Formula; Space group; Case; Functional; Surface energy per unit area [J m⁻²]
SrO₄Zn₆(0001) surface; P6̄m2, #187; -; ML-DFT-r2SCAN; 0.83
Tl4Pa5O15; P4/mmm; (100) surface; ML-DFT-r2SCAN; 0.68